Machine-learning estimates, not calculations

Within estimated r²SCAN+rVV10, MgB₂(0001)/Co₂B(110) is found to have a work of separation of 5.3 J/m². Fm-3m Au(111) on Fdd2 Au2O3(010) was studied in estimated r²SCAN+rVV10 (remark: this method failed a lab check: work of separation), where its work of separation equals 1.9 J/m². Nb₃Te(110)/Au(110) was studied in estimated r²SCAN+rVV10, where its work of separation equals 4.2 J/m². Within estimated r²SCAN+rVV10, Na₂S(110)/Ca₄Bi₂O(001) is found to have a work of separation of 0.5 J/m². Fd-3m MgCu2(100) on Fm-3m LaBi(100) was studied in estimated r²SCAN+rVV10, where its work of separation equals 1.8 J/m². Pbam Bi2Al4O9(100) on Pnma GdScO3(001) was studied in estimated r²SCAN+rVV10, where its work of separation equals 0.8 J/m². Within estimated r²SCAN+rVV10, Im-3m Li(110) on P4/nmm PbClF(001) (remark: this method failed a lab check: work of separation) is found to have a work of separation of 1 J/m². Mo₂GaC(0001)/hexagonal MoTe₂(0001) was studied in estimated r²SCAN+rVV10 (remark: this method failed a lab check: work of separation), where its work of separation equals 2 J/m². Within estimated r²SCAN+rVV10, ScPd₃(100)/Al₅C₃N(0001) (remark: this method failed a lab check: work of separation) is found to have a work of separation of 2.2 J/m². Mo₂B(211)/BiOBr(001) was studied in estimated r²SCAN+rVV10 (remark: this method failed a lab check: work of separation), where its work of separation equals 0.7 J/m². I4/mmm In(101) on I41/amd Sn(110) was studied in estimated r²SCAN+rVV10, where its work of separation equals 1.1 J/m². Pa(110)/Sr(101̄0) was studied in estimated r²SCAN+rVV10, where its work of separation equals 1.6 J/m².